Estimated by a model fitted to DFT

surrogate HSE06 predicts that the C_S-N_i complex in bulk 2H-MoS2 has a Fermi-level-dependent binding energy at the conduction band's bottom of 1.63 eV.
ML-predicted HSE06 gives substitutional Br on the Te sublattice paired with a Cl_Te substitution in zinc-blende CdTe [F-43m] a binding energy with the Fermi level at the valence band's top of -0.1 eV.
ML-estimated HSE06 predicts that a nearest-neighbor pair of an extra, interstitial manganese atom and platinum on the silicon site in diamond cubic Si [Fd-3m] has a complex binding energy for total charge +2 of 0.9 eV.
ML-predicted HSE06 gives the Nb_Zn-Y_Zn complex in wurtzite ZnO a reaction energy gain for Nb_Zn(+1) + Y_Zn(+1) → Nb_Zn–Y_Zn(+2) of -0.31 eV.
estimated HSE06 gives the Na_Hf-P_Hf complex in monoclinic HfO2 a binding energy (positive if they attract) (Fermi level at the conduction band's bottom) of -1.11 eV.
surrogate HSE06 gives the Na_Zr substitutional defect as a nearest neighbour of Al substituting for Zr in HfZrO4 [Pc] (an ordered alloy) an association energy for Al_Zr(-1) + Na_Zr(-3) → Al_Zr–Na_Zr(-4) of -0.06 eV.
ML-estimated HSE06 predicts that substitutional La on the In site in the first coordination shell of interstitial F in bixbyite In2O3 [Ia-3] has a binding energy when E_F lies at mid-gap of 0.56 eV.
estimated HSE06 predicts that the 1NN complex of one Mn atom in an interstitial position with a vacancy on the O sublattice in InGaZnO4 [P2/m] (an ordered alloy) has a binding energy associated with v_O(+2) + Mn_i(+1) → v_O–Mn_i(+3) of 0.01 eV.
ML-predicted HSE06 predicts that a nearest-neighbor pair of substitutional B on the Ca sublattice and Al substituting for Ca in cubic CaF2 has a binding energy (positive if they attract) (between neutral defects) of 2.3 eV.
ML-estimated HSE06 gives the nearest-neighbour configuration of the H interstitial and Cu at an interstitial site in theta-Al2O3 a neutral binding energy of 4.12 eV.
ML-estimated HSE06 gives a complex of Ti in place of one Al atom and W on the Al site in rhombohedral LaAlO3 [R-3c] a binding energy (positive if they attract) (Ti_Al(+1) + W_Al(+1) → Ti_Al–W_Al(+2)) of -0.02 eV.
surrogate HSE06 predicts that In on Si's site next to a vacancy of Si in 4H-SiC [P63mc] has a neutral complex dissociation energy of 0.83 eV.
surrogate HSE06 predicts that interstitial Cl beside a V_O vacancy in Si2N2O [Cmc21] has a charge-neutral pair binding energy of 2.15 eV.
surrogate HSE06 predicts that a complex of substitutional C on the O sublattice and Re in place of one Si atom in α-quartz SiO2 has a fixed-charge binding energy for C_O(+2) + Re_Si(+2) → C_O–Re_Si(+4) of -0.89 eV.
ML-HSE06 predicts that a missing B atom beside W on the B site in cubic BAs [F-43m] has a binding energy for all-neutral constituents of 3 eV.
surrogate HSE06 gives the first-neighbour pair formed by a single Ca atom replacing Si and O occupying one Ge site in SiGe, ordered as zinc blende (the real alloy is random) a binding energy with the Fermi level at the valence band's top of 2.38 eV.